# Surrogate-model predictions for possibly hypothetical materials

ML-r2SCAN+U and HSE06 predicts that sodium cobalt oxide (NaCoO$_2$) (I-42d) has a static permittivity of 9.6.

ML-r2SCAN gives Rb$_2$PbSi$_3$O$_9$ (P6$_3$/m) an energy of formation of -2.51 eV/atom.

ML-r2SCAN+rVV10 gives barium cerium thorium phosphide (Ba$_3$Ce$_2$ThP$_6$) (C2/m) a hole mass of 1.05 m_e.

ML-r2SCAN predicts that the (1 1 0) facet of ScPd$_2$Bi intermetallic (I4/mmm) has an adsorption energy of F by r2SCAN of -1.92 eV.

ML-r2SCAN gives gold silicide (Au$_2$Si$_3$) (P6$_3$/mmc) a shear modulus of 27.4 GPa.

ML-r2SCAN gives NiGe on 6H-SiC(000-1) an interface energy of 1.72 J/m².

ML-r2SCAN predicts that Ag$_5$Al$_3$ intermetallic (Pmm2) has a plasma frequency of 6.72 eV.

ML-r2SCAN gives the a-ZrO$_2$–Lu$_3$Pt interface (remark: a learned potential made the glass) a unrelaxed work of separation of 4.44 J/m².

ML-r2SCANh predicts that CdPbSi$_2$O$_6$ (R3m) has an electronic permittivity of 3.61.

ML-r2SCAN with HSE06 band edges predicts that the Cl$_\text{C}$ defect in antifluorite Mg$_2$C (remark: further charges may be stable) has a transition level above valence band (0/-1) of 1.77 eV.

ML-r2SCAN gives SrTa$_8$W$_2$ intermetallic (C2/m) a bulk modulus of 136 GPa.

ML-r2SCAN+rVV10 with HSE06 band edges gives SrAl$_4$O$_7$(100) (C2/c)/GeO$_2$(100) (P4$_2$/mnm) a valence offset (film less substrate) of 0.98 eV.